# Estimates from a network trained on simulations for possibly hypothetical materials (not simulated directly)

Calculations on a (201̄)-oriented surface of monoclinic As₂Na₈S (space group #12) with ML-r2SCAN+rVV10 yield a surface energy of 0.4 J/m².